At the ML-r²SCAN level, Pt2TiSc (Cm) shows a ΔE_f of -1.12 eV/atom.
According to ML-HSE06+D3, TiPtO3 (P2_1/m) has a ΔE_f of -2.02 eV/atom.
According to ML-r²SCAN, Mn2Co4B4Mo7Pt3 (P2_1/m) has a ΔE_f of -0.27 eV/atom.
At the ML-revTPSS level, Zn2CoY3 (Pnma) shows a ΔE_f of -0.26 eV/atom.
According to ML-r²SCAN+rVV10, IrY8Te12 (P-3m1) has a ΔE_f of -1.48 eV/atom.
According to ML-r²SCAN+U+rVV10, Co2TiO6 (Cmce) has a ΔE_f of -1.60 eV/atom.
At the ML-r²SCAN level, W6Cu2Zn7Y (Immm) shows a ΔE_f of -0.01 eV/atom.
According to ML-r²SCAN, Tc2AgNaO8 (P-3m1) has a ΔE_f of -1.50 eV/atom.
At the ML-r²SCAN level, La4ZnGe8 (Pmm2) shows a ΔE_f of -0.69 eV/atom.
At the ML-r²SCAN level, ZnCu6Al6 (P6/mmm) shows a ΔE_f of -0.13 eV/atom.
According to ML-r²SCAN, CaWO4·H2O (P21/c) has a ΔE_f of -2.22 eV/atom.
According to ML-r²SCAN, Zn2La2Si3 (Cmcm) has a ΔE_f of -0.60 eV/atom.
At the ML-r²SCAN level, Ir7La3 (R-3m) shows a ΔE_f of -0.67 eV/atom.
According to ML-r²SCAN, La3Mg4Ir2Rh (P4/mmm) has a ΔE_f of -0.51 eV/atom.
At the ML-r²SCAN level, Ni4CeP3 (P4/mmm) shows a ΔE_f of -0.85 eV/atom.
According to ML-r²SCAN, Mo2SiN (P6_3/mmc) has a ΔE_f of -0.30 eV/atom.
At the ML-GGA-PBEsol level, CaSnO3 (calcium stannate) (Pm-3m) shows a ΔE_f of -2.18 eV/atom.
According to ML-r²SCAN, NbF (niobium monofluoride) (Cmmm) has a ΔE_f of -1.93 eV/atom.
According to ML-r²SCAN, Ni6Cu4Ga5Ca2Ge5 (P-4m2) has a ΔE_f of -0.34 eV/atom.
According to ML-r²SCAN+rVV10, MnZrSb6Se6S7 (P6_3mc) has a ΔE_f of -0.55 eV/atom.
At the ML-r²SCAN+U level, Rb2RuBr2I4 (C2/m) shows a ΔE_f of -0.97 eV/atom.
At the ML-r²SCAN level, GaPdCaLa (Amm2) shows a ΔE_f of -0.67 eV/atom.
At the ML-r²SCAN level, FeMg3As3 (Cmcm) shows a ΔE_f of -0.45 eV/atom.
According to ML-r²SCAN+rVV10, Y3InP (Pm-3m) has a ΔE_f of -1.01 eV/atom.